Co(0001) on YAlO3(100) (orthorhombic perovskite structure) / ML-r2SCAN+rVV10 with HSE06 band edges / n-SBH 3.26 eV
Ga2O3 in P61, interstitial O, in the growth that favours it most / ML-r2SCAN with HSE06 band edges (remark: further charges may be stable) / formation energy with the Fermi level at midgap 2.95 eV
HfS2 monolayer/Ni (100) / ML-r2SCAN+rVV10 with HSE06 band edges (remark: this method failed a lab check) / n-SBH 0.43 eV
WS2 monolayer/Rh (110) / ML-r2SCAN+rVV10 / ideal work of separation (unrelaxed) 1.67 J m-2
silver fluorosulfate in P21, nitrogen substituting for oxygen / ML-r2SCAN with HSE06 band edges (remark: further charges may be stable) / ε(0/-) − Ev 2.09 eV
SrAcGaTiO6 in P4/nmm, (102) slab / ML-r²SCAN / surface energy σ 1.37 J m-2
MoSe2 monolayer/Ag (100) / ML-r2SCAN+rVV10 / ideal work of separation (unrelaxed) 0.75 J m-2
strontium copper phosphide SrCu4P3 in P4/nmm, (102) slab / ML-r²SCAN / surface energy σ 0.73 J m-2